Predictions of a model fitted to DFT for known or invented materials

cubic rubidium palladium chloride (Rb2PdCl6) (Fm-3m, no. 225), S incorporated on the Cl sublattice / ML-DFT-HSE06 (remark: further charges may be stable) / transition level ε(+/0) measured from the VBM 0.96 eV
cubic ordered Ga0.25Al0.75As (P-43m, no. 215), Al interstitial / ML-r²SCAN with HSE06 band edges (remark: further charges may be stable) / transition level ε(+/0) measured from the VBM 1.90 eV
monoclinic strontium gallium oxide (Sr5Ga6O14) (P21/c, no. 14), Cr incorporated on the Ga sublattice / ML-r²SCAN with HSE06 band edges (remark: further charges may be stable) / transition level ε(+/0) measured from the VBM 3.36 eV
orthorhombic Al16GeHf6O40Si (Pmm2, no. 25), F incorporated on the O sublattice / ML-DFT-HSE06 (remark: further charges may be stable) / transition level ε(+/0) measured from the VBM 5.15 eV
orthorhombic Ba2C4Ca3F4MgO12 (Cmcm, no. 63), O vacancy / ML-DFT-HSE06 (remark: further charges may be stable) / transition level ε(+/0) measured from the VBM 2.73 eV
antifluorite Ca2Si, Ca interstitial / ML-r²SCAN with HSE06 band edges (remark: further charges may be stable) / transition level ε(+/0) measured from the VBM 0.94 eV
cubic beryllium sulfide (BeS) (F-43m, no. 216), F incorporated on the S sublattice / ML-DFT-HSE06 (remark: further charges may be stable) / transition level ε(+/0) measured from the VBM 3.55 eV
monoclinic ordered Mg0.25Zn0.75O (Cm, no. 8), H at an interstitial site / ML-r²SCAN with HSE06 band edges (remark: further charges may be stable) / transition level ε(+/0) measured from the VBM 3.03 eV
orthorhombic ordered Ga0.2In0.8Sb (Imm2, no. 44), Sb-on-Ga antisite defect / ML-r²SCAN+rVV10 with HSE06 band edges (remark: further charges may be stable) / transition level ε(+/0) measured from the VBM 0.39 eV
tetragonal silver aluminum sulfide (AgAlS2) (I-42d, no. 122), Ag interstitial / ML-DFT-HSE06 (remark: further charges may be stable) / transition level ε(+/0) measured from the VBM 2.98 eV
cubic strontium telluride (SrTe) (Fm-3m, no. 225), F incorporated on the Te sublattice / ML-r²SCAN+rVV10 with HSE06 band edges (remark: further charges may be stable) / transition level ε(+/0) measured from the VBM 2.29 eV
CoNbO4 (C2/m), W on Nb's site / ML-DFT-HSE06 (remark: further charges may be stable) / transition level ε(+/0) measured from the VBM 2.45 eV
CaZrSi2O7 (C2), Gd on Ca's site / ML-r²SCAN with HSE06 band edges (remark: further charges may be stable; 4f levels left out) / transition level ε(+/0) measured from the VBM 5.33 eV
rhombohedral iron fluoride (FeF3) (R-3c, no. 167), H at an interstitial site / ML-DFT-HSE06 (remark: further charges may be stable) / transition level ε(+/0) measured from the VBM 4.54 eV
rhombohedral potassium neodymium sulfide (KNdS2) (R-3m, no. 166), Zr incorporated on the Nd sublattice / ML-r²SCAN+rVV10 with HSE06 band edges (remark: further charges may be stable; 4f levels left out) / transition level ε(+/0) measured from the VBM 2.62 eV
CuInSe2 (I-42d), interstitial In / ML-DFT-HSE06 (remark: further charges may be stable) / transition level ε(+/0) measured from the VBM 0.80 eV